The numbers that follow are not calculations or measurements: all are machine-learned estimates of what the specified method would give. Some random noise has been added.

Applied to Ta(110) in contact with MgO(110) (rock salt structure) across an interface containing 9.2 B atoms per square nanometre (remark: this method failed a lab check: a work of adhesion's change between two substrates), ML-predicted r2SCAN+rVV10 gives the relaxed work of adhesion as about 2.63 J/m².
The ML-predicted HSE06 value of the defect-pair binding energy for the nearest-neighbour configuration of Cu substituting for Si and the Nb-on-Ge substitution in SiGe, ordered as zinc blende (the real alloy is random) (remark: all defects neutral) is 1.92 eV.
For a system consisting of Si (Fd-3m) containing a single Na atom replacing Si and substitutional F as nearest neighbours, the ML-predicted HSE06 association energy (energy released on pairing, with all species neutral) is about 3.7 eV.
ML-predicted HSE06 predicts the binding energy (neutral pair relative to its separate neutral parts, positive if bound) for the Cl interstitial and an extra B atom between lattice sites side by side in ZrO2 (P21/c) to be about 4.5 eV.
The relaxed film-substrate work of separation obtained with ML-predicted r2SCAN+rVV10 for the Cu3Au(111)/Al-ended Ti2AlN(0001) (211 MAX structure) boundary decorated with P at 10.1 atoms per nm² (remark: this method has passed no lab check, and failed one on pairs that react) is 1.7 J/m2.
According to ML-predicted HSE06, the pair stabilization energy (energy saved by combining two neutral defects into a neutral complex) for the Sn-on-Ge substitution with one Hf atom in place of a host Ge atom as its nearest neighbour in Ge equals 0.3 eV.
Checked the ML-predicted r2SCAN interfacial segregation energy for an interface between HfGe and Si(110) containing the As_Si substitutional defect (remark: an idealized interface) and got -1.0 eV.
Checked the ML-predicted HSE06 interstitial trapping energy (energy before capture minus energy after, neutral charge states throughout) for the Al interstitial added to a single Mg3V defect in silicon and got about 3.3 eV.
With the ML-predicted HSE06 functional, the pair dissociation energy (energy needed to split the neutral pair into isolated neutral defects) for one N atom in place of a host Si atom paired with Ca on the Si sublattice at nearest-neighbour distance in silicon works out to 3.5 eV.
Here the binding energy (energy released when two neutral defects form a neutral pair) for SrTiO3 containing a vacancy left by a missing Sr atom and an interstitial F atom as nearest neighbours is given by ML-predicted HSE06 as 1.1 eV.
When Ag(111) in contact with delafossite-type PtCoO2(01-12) across an interface containing 9.3e14 atoms/cm² of B (remark: not checked against measurements) is treated with ML-predicted r2SCAN, the film-substrate work of separation (including relaxation, with the impurity remaining on the surface where it is more stable) is 1.3 J/m².
ML-predicted r2SCAN+rVV10 relaxed work of adhesion for Sb(0001) on K2NiF4-type Sr2TiO4(001) with an amount of H equivalent to 1 ML trapped beneath the film (remark: this method failed a lab check: a work of adhesion's change between two substrates): 0.3 J/m².
For a complex of Li substituting for Ga and the Sb vacancy at nearest-neighbour separation in GaSb, the ML-predicted HSE06 pair stabilization energy (energy saved by combining two neutral defects into a neutral complex) is about 1.5 eV.
In the ML-predicted r2SCAN+rVV10 description of Al2O3(100) (β-gallia structure) coated with RuAl(110), with Al at a coverage of 0.19 ML at the boundary (remark: this method failed a lab check: a work of adhesion's change between two substrates), the interfacial work of separation is about 0.95 J/m².
In the ML-predicted HSE06 description of substitutional Pt on the Ge site with Ru substituting for Si as its nearest neighbour in SiGe, ordered as zinc blende (the real alloy is random), the binding energy (separated minus paired, all defects neutral) is 0.06 eV.
The entry for an extra Zn atom between lattice sites at the interface of Ir2Si on SiGe(001) (remark: an idealized interface) records the ML-predicted r2SCAN interfacial segregation energy (energy at the preferred interface site, taking the semiconductor interior as zero) as -2.25 eV.
